NaNpO4 (C2/m) / ML-r2SCAN+U / ΔEf: -2.5 eV atom⁻¹
(20-21)-oriented AlBiLa3 surface (#194) / ML-DFT-r2SCAN / specific surface energy: 0.8 J/m²
LiMg21Be7FeTe30 (I41/acd), (101) surface, from the bulk band edges / ML-r2SCAN+rVV10 / ionisation energy: 5.6 eV
Ir (111)/CaMoO4 (112) / ML-r2SCAN+rVV10 (remark: this method failed a lab check) / work of interfacial separation per unit area: 0.8 J/m²
CsAg2CuTe4 (C2/m) / ML-DFT-HSE06 / predicted band-gap energy: 0.0 eV
scandium pyrogermanate (#14) / ML-r2SCAN+rVV10 / ΔEf: -2.8 eV atom⁻¹
In0.3125Ga0.6875As/MgS0.875Te0.125 on GaAs(001) / ML-HSE06 + SOC (remark: this method failed a lab check) / valence-band offset (In0.3125Ga0.6875As minus MgS0.875Te0.125): 1.7 eV
face-centered cubic Ag (110)/cubic NaBr (100), coincidence cell 2 / ML-r2SCAN+rVV10 with HSE06 band edges (remark: this method failed a lab check) / Schottky barrier height for electrons: 1.9 eV
GdKPtSe3 (#12) / ML-DFT-r2SCAN / ΔEf: -1.4 eV atom⁻¹
R32 Ni3Se2(10-11) on C2/m TaTe2(20-1) / ML-r2SCAN+rVV10 (remark: this method failed a lab check) / interface separation energy: 0.5 J/m²
TiIn2Ni2Ge9 (Cm) / ML-DFT-PBEsol / shear modulus: 39 GPa
Ag3Cr on amorphous HfO2 / ML-DFT-r2SCAN (remark: a learned potential made the glass; this method failed a lab check) / metal gate effective work function: 4.0 eV
S in Cu at 750 K / ML-DFT-r2SCAN / free energy of grain boundary segregation: -0.9 eV
(0001)-oriented Al2Ba5Dy2O13Ti surface (#194), from the bulk band edges / ML-DFT-HSE06 (remark: 4f levels left out) / ionisation energy: 5.4 eV
YAgNiF6 (P-31c) / ML-r2SCAN+U / average electron effective mass: 0.6 mₑ
PbGeO4 (I41md), Ni on Pb's site / ML-r2SCAN with HSE06 band edges (remark: further charges may be stable) / trap level Et − Ev (0/-): 1.3 eV
amorphous Ge0.53S0.37Sb0.1 / ML-r2SCAN+rVV10 (remark: a learned potential made the glass) / Young's modulus: 44 GPa
junction between β-(Al0.75In0.25)2O3 and β-Al1.25In0.5Ga0.25O3 on a (010) β-Al1.25Ga0.75O3 substrate / an ML model of a dielectric-dependent hybrid + SOC (remark: this method failed a lab check) / valence-band offset (β-Al1.5In0.5O3 minus β-Al1.25In0.5Ga0.25O3): -0.1 eV
AgMg2AlSe4 (I-42m), Fe on Mg's site / ML-DFT-HSE06 (remark: further charges may be stable) / trap level Et − Ev (0/-): 2.7 eV
Nb2Tl3VO12 (C2/m) / ML-DD-RSH-CAM with spin-orbit coupling / predicted band-gap energy: 2.7 eV
In0.875Al0.0625Ga0.0625As0.9375Sb0.0625/In0.5625Ga0.4375As0.9375Sb0.0625 on InP(001) / ML-HSE06 + SOC (remark: this method failed a lab check) / valence-band offset (In0.875Al0.0625Ga0.0625As0.9375Sb0.0625 minus In0.5625Ga0.4375As0.9375Sb0.0625): 0.1 eV
cubic GaSb (110)/tetragonal MgF2 (110) stack / ML-r2SCAN+rVV10 (remark: this method failed a lab check) / interface separation energy: 0.3 J/m²
As4Co3P2Sc3 (#25) / ML-DFT-r2SCAN / ΔEf: -0.9 eV atom⁻¹
La2O11Ti4 (#150), at T = 300 K / ML-DFT-r2SCAN / isotopically pure κph: 1.9 W/m-K
amorphous Si-Ni (20 at.% Ni, balance Si, ρ = 2.487 g/cm³) / ML-r2SCAN+rVV10 (remark: a learned potential made the glass) / formation energy per atom: 0.1 eV atom⁻¹
amorphous Se0.85Si0.07Ga0.04Te0.04 / an ML model of a learned potential / mass density: 4.0 g/cc
junction between In0.625Al0.0625Ga0.3125P and AlGaAs (37.5% Al) on a (001) In0.25Ga0.75As substrate / ML-HSE06 + SOC (remark: this method failed a lab check) / valence-band offset (In0.625Al0.0625Ga0.3125P minus Al0.375Ga0.625As): -0.3 eV
CaNi12B6 (R-3m) / ML-rev-vdW-DF2 / predicted band-gap energy: 0.0 eV
junction between InAsP (25% P) and In0.9375Al0.0625As0.875Sb0.125 on a (110) GaSb substrate / ML-HSE06 + SOC (remark: this method failed a lab check) / valence-band offset (InAs0.75P0.25 minus In0.9375Al0.0625As0.875Sb0.125): -0.2 eV
Sr (111)/Mo2N (001) / ML-r2SCAN+rVV10 (remark: this method failed a lab check) / work of interfacial separation per unit area: 1.8 J/m²
1L-MoS2/a-AlGaO3 interface / ML-r2SCAN with hybrid band edges (remark: a learned potential made the glass; this method failed a lab check) / electron injection barrier: 1.0 eV
Mn3Hf in contact with a-ZrO2 / ML-DFT-r2SCAN (remark: a learned potential made the glass; this method failed a lab check) / metal gate effective work function: 3.9 eV